Compound & Space group & System & Theory & Remark & Result \\
\hline
monolayer Sb2Te3 on Pb(100) & - & - & ML-r2SCAN+rVV10 & - & W$_{ad}$ (unrelaxed) 0.40 J/m² \\
Mn2GeTe4 & Pnma & neutral Ge vacancy, Ge-rich & ML-r2SCAN+rVV10 & - & ΔE$_{f}$ 1.49 eV \\
K$_{9}$Rb$_{3}$Dy$_{8}$Sc$_{4}$Te$_{24}$ & C2/m, monoclinic & neutral point defect $\mathrm{V_{Sc}}$, μ_Sc at the Sc-rich limit & ML-r2SCAN+rVV10 & - & ΔE$_{f}$ 6.00 eV \\
Na3Pr2Hf2O8F & P-1 & Hf vacancy & ML-r2SCAN with HSE06 band edges & further charges may be stable; 4f levels left out & (-/0) CTL above the VBM 1.50 eV \\
Co$_{19}$Ge$_{12}$ & P1, triclinic & neutral point defect $\mathrm{V_{Ge}}$, μ_Ge at the Ge-rich limit & ML-r2SCAN meta-GGA & - & ΔE$_{f}$ 1.06 eV \\
NbCrN/zinc selenide (001) contact & - & - & ML-r2SCAN meta-GGA & - & interfacial energy γ 0.04 J/m² \\
yttrium monosulfide/zinc telluride (001) contact & - & - & ML-r2SCAN with HSE06 band edges & this method failed a lab check & Schottky barrier to the conduction band 1.11 eV \\
GaAs/In0.6875Al0.3125As0.5625P0.4375 on GaAs0.8125P0.1875(110) & - & - & ML-HSE06 + spin-orbit coupling & this method failed a lab check & VBO (GaAs − In$_{0.6875}$Al$_{0.3125}$As$_{0.5625}$P$_{0.4375}$) 0.10 eV \\
amorphous Hf41Nb32Al27 oxide & - & - & ML-r2SCAN+rVV10 & a learned potential made the glass & formation energy -3.29 eV atom⁻¹ \\
In$_{0.5}$Ga$_{0.5}$As$_{0.5}$Sb$_{0.5}$/indium phosphide, coherently strained to (001)-oriented GaSb & - & - & ML-HSE06 + spin-orbit coupling & this method failed a lab check & CBO (InP − In$_{0.5}$Ga$_{0.5}$As$_{0.5}$Sb$_{0.5}$) 0.09 eV \\
NbMoC (210) surface & Fmm2, orthorhombic & - & ML-RPBE & - & DFT (RPBE) adsorption energy for N* -2.00 eV \\
Mn$_{2}$Be$_{3}$Zn$_{4}$Se$_{9}$ (001) surface & I$\bar{4}$m2, tetragonal & - & an ML model of the study of adsorption in HSE06+D4 (starting from r2SCAN's structures) & - & O adsorption energy (HSE06+D4) 1.35 eV \\
amorphous W$_{69}$B$_{31}$ & - & - & ML-r2SCAN meta-GGA & a learned potential made the glass & mass density 16.44 g/cc \\
silicon nitride (0001) (β-silicon nitride type) covered by iron(110) & - & - & ML-r2SCAN+rVV10 with HSE06 band edges & - & Schottky barrier to the conduction band 3.61 eV \\
hafnium diselenide monolayer contacted by palladium ditelluride & - & - & ML-r2SCAN+rVV10 & - & W$_{ad}$ (unrelaxed) 0.26 J/m² \\
InAlAs (In content 50%)/InAlAs (In content 31.25%), coherently strained to (110)-oriented InP & - & - & ML-HSE06 + spin-orbit coupling & this method failed a lab check & VBO (In$_{0.5}$Al$_{0.5}$As − In$_{0.3125}$Al$_{0.6875}$As) 0.02 eV \\
Mn$_{5}$C$_{2}$ & C2/c, monoclinic & - & ML-r2SCAN meta-GGA & - & estimated energy band gap 0.00 eV \\
Li$_{6}$NBr$_{3}$ & Ibca, orthorhombic & point defect $\mathrm{Fe_{Li}}$, at the defect's most favorable μ limit & ML-r2SCAN with HSE06 band edges & further charges may be stable & ΔH$_{f}$ (E$_{F}$ = E$_{VBM}$ + E$_{g}$/2) 1.33 eV \\
Ccce AuSn4(010) on R-3m KNdTe2(10-14) & - & - & ML-r2SCAN+rVV10 with HSE06 band edges & this method failed a lab check; 4f levels left out & Schottky barrier to the conduction band 0.73 eV \\
K2PbBr4 & Cmmm & - & ML-HSE06 hybrid DFT & - & estimated energy band gap 4.30 eV \\
SrTiO3/Ca0.5Pb0.5Sn0.5Ti0.5O3 on Ba0.5Pb0.5SnO3(001) & - & - & an ML model of a dielectric-dependent hybrid + spin-orbit coupling & this method failed a lab check & VBO (SrTiO$_{3}$ − Ca$_{0.5}$Pb$_{0.5}$Sn$_{0.5}$Ti$_{0.5}$O$_{3}$) -0.47 eV \\
β-Al0.25In0.25Ga1.5O3/β-AlGaO3 on β-Al0.25In0.25Ga1.5O3(010) & - & - & an ML model of a dielectric-dependent hybrid + spin-orbit coupling & this method failed a lab check & VBO (β-Al$_{0.25}$In$_{0.25}$Ga$_{1.5}$O$_{3}$ − β-AlGaO$_{3}$) 0.01 eV \\
amorphous Si$_{0.68}$Hf$_{0.32}$O$_{1.02}$N$_{0.65}$ & - & - & ML-r2SCAN+rVV10 & a learned potential made the glass & mass density 5.00 g/cc \\
Hf$_{2}$(CN$_{2}$)N$_{2}$ & P$\bar{3}$m1, trigonal & point defect $\mathrm{Te_{i}}$, at the defect's most favorable μ limit & ML-r2SCAN with HSE06 band edges & further charges may be stable & ΔH$_{f}$ (E$_{F}$ = E$_{VBM}$ + E$_{g}$/2) 5.68 eV \\
Mo15Fe & P-6m2 & - & ML-r2SCAN meta-GGA & - & formation energy from the elements 0.07 eV atom⁻¹ \\
Ti3Rh2Ca3 & P-62m & - & ML-r2SCAN meta-GGA & - & formation energy from the elements -0.30 eV atom⁻¹ \\
KZr$_{2}$SbSe$_{6}$ & P$\bar{3}$1m, trigonal & point defect $\mathrm{Zr_{K}}$, at the defect's most favorable μ limit & ML-r2SCAN+rVV10 with HSE06 band edges & further charges may be stable & ΔH$_{f}$ (E$_{F}$ = E$_{VBM}$ + E$_{g}$/2) 1.25 eV \\
amorphous SiO$_{2}$/HfO$_{2}$ with a mixed-oxide dipole layer (75% Pb, 25% Ba) & - & - & ML-r2SCAN meta-GGA & a learned potential made the glass; this method failed a lab check; the HfO2 is largely crystalline & threshold voltage shift -1.106 V \\
Hf$_{3}$TiFe$_{3}$Sb$_{3}$ & C222$_{1}$, orthorhombic & - & ML-r2SCAN meta-GGA & - & resistivity ρ at 300 K 65 uOhm cm \\
amorphous Y$_{0.36}$Al$_{0.27}$La$_{0.27}$Sr$_{0.1}$O$_{0.7}$N$_{0.5}$ & - & - & ML-r2SCAN meta-GGA & a learned potential made the glass & dielectric constant κ (static) 20.0 \\
Li5SbSe & P4/mmm & (100) surface & ML-r2SCAN+rVV10 & - & surface energy 0.57 J/m² \\
Sr$_{4}$CeP$_{4}$Au$_{2}$ & P3, trigonal & - & ML-r2SCAN meta-GGA & - & free-carrier plasma frequency 0.70 eV \\